- Pt(001) deposited on Y2SiO5(001) (X2 oxyorthosilicate structure): ML-r²SCAN+rVV10 with HSE06 band edges electron barrier 4.09 eV
- Na(110) deposited on TiO2(101) (anatase structure): ML-r²SCAN+rVV10 with HSE06 band edges electron barrier -0.08 eV
- Ru(0001) on LaGaO3(010) (orthorhombic perovskite structure): ML-r²SCAN+rVV10 with HSE06 band edges electron barrier 2.76 eV
- CoAl(110) deposited on C(001) (diamond structure): ML-r²SCAN+rVV10 with HSE06 band edges electron barrier 4.39 eV
- Sb(0001) on YF3(010) (β-YF3 structure): ML-r²SCAN+rVV10 with HSE06 band edges electron barrier 3.97 eV
- Ta(110) deposited on YAlO3(001) (orthorhombic perovskite structure): ML-r²SCAN+rVV10 with HSE06 band edges electron barrier 2.88 eV
- Rh(111) deposited on PbO(001) (litharge structure): ML-r²SCAN+rVV10 with HSE06 band edges electron barrier 0.80 eV
- Ag(001) deposited on CaMoO4(112) (scheelite structure): ML-r²SCAN+rVV10 with HSE06 band edges electron barrier 0.63 eV
- Zn(0001) deposited on GaPO4(01−12) (berlinite structure): ML-r²SCAN+rVV10 with HSE06 band edges electron barrier 2.13 eV
- Os(0001) deposited on CdF2(111) (fluorite structure): ML-r²SCAN+rVV10 with HSE06 band edges electron barrier 0.74 eV
- CuAu(101) deposited on Sr-ended SrHfO3(101) (orthorhombic perovskite structure): ML-r²SCAN+rVV10 with HSE06 band edges electron barrier 2.98 eV
- Cu3Au(111) deposited on HfSiO4(101) (zircon structure): ML-r²SCAN+rVV10 with HSE06 band edges electron barrier 3.95 eV
- Fe(110) deposited on CaZrO3(001) (orthorhombic perovskite structure): ML-r²SCAN+rVV10 with HSE06 band edges electron barrier 1.44 eV
- Cu(111) on BaF2(110) (fluorite structure): ML-r²SCAN+rVV10 with HSE06 band edges electron barrier 4.08 eV
- Pt(001) deposited on LiGaO2(100) (β-NaFeO2 structure): ML-r²SCAN+rVV10 with HSE06 band edges electron barrier 2.23 eV
- Tl(0001) deposited on Ta3N5(011) (pseudobrookite structure): ML-r²SCAN+rVV10 with HSE06 band edges electron barrier 0.00 eV